Properties predicted by machine learning for possibly hypothetical materials (not simulated directly).

compound, space group, case, method, remark, result
glassy Hf19.7Zr13.7O66.7, -, -, ML-DFT (r2SCAN), a learned potential made the glass, static dielectric constant 21.3
LaAgNb2O7, #123, "(111) surface, from the bulk band edges", ML-DFT (r2SCAN), -, ionization potential 5.74 eV